Properties predicted by machine learning for real and hypothetical materials (not simulated directly):

Q: What does ML-r²SCAN give for Sr₈Cu₃Ge₂₀Au₉ (R-3)?
A: The unscreened free-electron (Drude) plasma energy is 2.73 eV.

Q: What does ML-r²SCAN give for Sc5Pd4Sn (P4/mmm)?
A: The unscreened free-electron (Drude) plasma energy is 4.81 eV.

Q: What does ML-r²SCAN give for Sr2Ca2Si8Ni5Pd5 (C2)?
A: The unscreened free-electron (Drude) plasma energy is 3.33 eV.

Q: What does ML-r²SCAN give for CaNi₄In intermetallic (Cmcm)?
A: The unscreened free-electron (Drude) plasma energy is 3.46 eV.

Task: estimate the ML-r²SCAN result for SAu6 (R-3).
Answer: unscreened free-electron (Drude) plasma energy 4.10 eV

Task: estimate the ML-r²SCAN result for SrLaB₂O₆ (Fmm2).
Answer: unscreened free-electron (Drude) plasma energy 0.95 eV

Q: What does ML-r²SCAN give for Sc₄NiPd₂Au intermetallic (R-3m)?
A: The unscreened free-electron (Drude) plasma energy is 5.71 eV.

Q: What does ML-r²SCAN give for La₂LiZn₇ intermetallic (P-4m2)?
A: The unscreened free-electron (Drude) plasma energy is 4.28 eV.

Q: What does ML-r²SCAN give for TaVPt₃ intermetallic (C2/m)?
A: The unscreened free-electron (Drude) plasma energy is 2.59 eV.

Task: estimate the ML-r²SCAN result for Tb₆Zr₂₃Ga intermetallic (Fm-3m).
Answer: unscreened free-electron (Drude) plasma energy 2.22 eV

Task: estimate the ML-r²SCAN result for TiRh₂ intermetallic (I4/mmm).
Answer: unscreened free-electron (Drude) plasma energy 4.89 eV

Task: estimate the ML-r²SCAN result for Cr₂Fe₉Sn intermetallic (P4/mmm).
Answer: unscreened free-electron (Drude) plasma energy 3.31 eV

Q: What does ML-r²SCAN give for Sr₃Zn₁₁ intermetallic (Immm)?
A: The unscreened free-electron (Drude) plasma energy is 4.39 eV.

Task: estimate the ML-r²SCAN result for Mg₄Sc₁₆Ru₅Rh₁₅ intermetallic (P4/m).
Answer: unscreened free-electron (Drude) plasma energy 3.57 eV

Task: estimate the ML-r²SCAN result for Ba7MgZn14Si12Sn7 (I-4m2).
Answer: unscreened free-electron (Drude) plasma energy 2.71 eV

Q: What does ML-r²SCAN give for Cu₄La₂GeP₃ (P-4m2)?
A: The unscreened free-electron (Drude) plasma energy is 3.94 eV.

Task: estimate the ML-r²SCAN result for Sr₃Tl₅ intermetallic (Cmcm).
Answer: unscreened free-electron (Drude) plasma energy 2.88 eV

Q: What does ML-r²SCAN give for NdSc4Ga4Ag2SnTe2 (Pmmn)?
A: The unscreened free-electron (Drude) plasma energy is 2.82 eV.

Task: estimate the ML-r²SCAN result for MgZn₃Cu₈Pt₂ intermetallic (P4/mmm).
Answer: unscreened free-electron (Drude) plasma energy 6.46 eV

Q: What does ML-r²SCAN give for Sm2Ni4Sn3Sb (P-4m2)?
A: The unscreened free-electron (Drude) plasma energy is 4.42 eV.

Q: What does ML-r²SCAN give for Ga₃Ca₃SiAs₄ (Pmmm)?
A: The unscreened free-electron (Drude) plasma energy is 3.13 eV.

Q: What does ML-r²SCAN give for Ca₂Mg₂Ag₂Hg intermetallic (P-1)?
A: The unscreened free-electron (Drude) plasma energy is 4.61 eV.

Task: estimate the ML-r²SCAN result for CaPt intermetallic (P4/mmm).
Answer: unscreened free-electron (Drude) plasma energy 4.95 eV

Q: What does ML-r²SCAN give for Cu9Sn2Bi (P4/mmm)?
A: The unscreened free-electron (Drude) plasma energy is 7.04 eV.

Task: estimate the ML-r²SCAN result for YPdSb₂ (yttrium palladium antimonide) (P4/nmm).
Answer: unscreened free-electron (Drude) plasma energy 4.38 eV

Q: What does ML-r²SCAN give for MgCoZn (Immm)?
A: The unscreened free-electron (Drude) plasma energy is 3.35 eV.

Task: estimate the ML-r²SCAN result for Y₂Ni₄AlSb₃ (yttrium nickel aluminum antimonide) (P-4m2).
Answer: unscreened free-electron (Drude) plasma energy 4.18 eV

Q: What does ML-r²SCAN give for Rh₂AgZn₉ intermetallic (P4/mmm)?
A: The unscreened free-electron (Drude) plasma energy is 5.97 eV.

Task: estimate the ML-r²SCAN result for ZnRh₁₄Mo intermetallic (Cmmm).
Answer: unscreened free-electron (Drude) plasma energy 5.35 eV

Task: estimate the ML-r²SCAN result for SbIr₂Si (Cmcm).
Answer: unscreened free-electron (Drude) plasma energy 4.37 eV

Task: estimate the ML-r²SCAN result for Ba₈Al₂₀AsPt₃ (P2/c).
Answer: unscreened free-electron (Drude) plasma energy 1.99 eV

Q: What does ML-r²SCAN give for Sr₃RuZnSi₂ (strontium ruthenium zinc silicide) (Imm2)?
A: The unscreened free-electron (Drude) plasma energy is 2.66 eV.